## AgBO2 (silver metaborate) in #33, calculated at 300 K
ML-r²SCAN results
monoisotopic lattice thermal conductivity: 4 W/(m·K)

## amorphous Zr78Ga18Ti4 oxide
ML-r2SCAN+rVV10 results
remark: a learned potential made the glass
dens.: 5.4 g/cm³

## GaPbNaO4 in #14
ML-r²SCAN results
effective mass of holes: 4 m_e

## Zr in P63/mmc, dilute Ge solute
ML-r²SCAN results
enthalpy of solution from the pure element: -1.1 eV

## Cs2VTe2S in C2/m, temperature: 300
ML-r2SCAN+rVV10 results
κL (avg., isotopically pure, 300 K, r2SCAN-BTE): 0.5 W/(m·K)

## (0 1 0) TaScCa2Sb2N6 surface in #44, from the bulk band edges
ML-r²SCAN results
ionisation energy: 3.7 eV

## C16H16Fr2Cl4ZnN10 in #12
ML-HSE results
predicted energy band gap: 4.8 eV

## Cr5V3Mn3TiO23 in #35
ML-PBEsol+U results
static k value: 29